Compound & Theory & Remark & Result \\
\hline
interface of KNbO3 with Ca0.5Ba0.5HfO3, (001) orientation, at the in-plane lattice constant of PrScO3 & an ML model of a dielectric-dependent hybrid with spin–orbit coupling & this method failed a lab check & Ec(Ba0.5Ca0.5HfO3) - Ec(KNbO3) 2.70 eV \\
interface of Pb0.5Sr0.5SnO3 with SrGeO3, (001) orientation, at the in-plane lattice constant of SrSnO3 & an ML model of a dielectric-dependent hybrid with spin–orbit coupling & this method failed a lab check & Ec(SrGeO3) - Ec(Sr0.5Pb0.5SnO3) -1.53 eV \\
β-AlIn0.25Ga0.75O3/β-Al0.25In0.25Ga1.5O3 on β-AlGaO3(010) & an ML model of a dielectric-dependent hybrid with spin–orbit coupling & this method failed a lab check & Ec(β-Al0.25In0.25Ga1.5O3) - Ec(β-AlIn0.25Ga0.75O3) -0.66 eV \\
β-AlIn0.25Ga0.75O3/β-Al1.5Ga0.5O3 on β-Ga2O3(010) & an ML model of a dielectric-dependent hybrid with spin–orbit coupling & this method failed a lab check & Ec(β-Al1.5Ga0.5O3) - Ec(β-AlIn0.25Ga0.75O3) 0.85 eV \\
SrHfO3/AgTa0.5Nb0.5O3 on Sr0.5Ca0.5TiO3(001) & an ML model of a dielectric-dependent hybrid with spin–orbit coupling & this method failed a lab check & Ec(AgTa0.5Nb0.5O3) - Ec(SrHfO3) -2.59 eV \\
interface of β-Ga1.5In0.5O3 with β-Al1.25In0.25Ga0.5O3, (−201) orientation, at the in-plane lattice constant of β-Ga2O3 & an ML model of a dielectric-dependent hybrid with spin–orbit coupling & this method failed a lab check & Ec(β-Al1.25In0.25Ga0.5O3) - Ec(β-In0.5Ga1.5O3) 0.93 eV \\
interface of YSc0.5Al0.5O3 with Sr0.5Ba0.5TiO3, (001) orientation, at the in-plane lattice constant of Na0.5Ag0.5SbO3 & an ML model of a dielectric-dependent hybrid with spin–orbit coupling & this method failed a lab check & Ec(Ba0.5Sr0.5TiO3) - Ec(YAl0.5Sc0.5O3) -3.16 eV \\
β-Al0.25In0.5Ga1.25O3/β-Al1.5Ga0.5O3 on β-Al1.5In0.5O3(−201) & an ML model of a dielectric-dependent hybrid with spin–orbit coupling & this method failed a lab check & Ec(β-Al1.5Ga0.5O3) - Ec(β-Al0.25In0.5Ga1.25O3) 1.20 eV \\